{"compound": "ZnNi2Se3", "space_group": "P-3m1", "method": "ML-r²SCAN+rVV10", "bulk modulus [GPa]": 87}
{"compound": "Sr6ScGaSb6O18", "space_group": "R-3, #148", "method": "ML-r2SCAN", "bulk modulus [GPa]": 54}
{"compound": "melt-quenched amorphous boron tin scandium oxide (B0.46Sn0.43Sc0.11O1.715)", "method": "ML-r2SCAN", "remark": "a learned potential made the glass", "static dielectric constant": 10.2}
{"compound": "SrYb(PN2)Cl2", "space_group": "Cm", "method": "ML-HSE06", "predicted band gap [eV]": 2.49}
{"compound": "AgCo3N", "space_group": "Pm-3m, #221", "method": "ML-r2SCAN", "bulk modulus [GPa]": 203}
{"compound": "cubic ZnSe (110)/rhombohedral LiRhO2 (0001) heterointerface, fit 2", "method": "ML-r²SCAN+rVV10 with HSE06 band edges", "valence offset (film less substrate) [eV]": -1.43}
{"compound": "Ag0.5K0.5SbO3/NaSbO3 (substrate: CaTiO3(001))", "method": "an ML model of a dielectric-dependent hybrid with spin–orbit coupling", "remark": "this method failed a lab check", "electron barrier from the first layer into the second [eV]": 1.18}
{"compound": "(100)-oriented AgK2SbS3 surface", "space_group": "P2_13, #198", "method": "ML-r²SCAN+rVV10", "ionization energy [eV]": 4.59}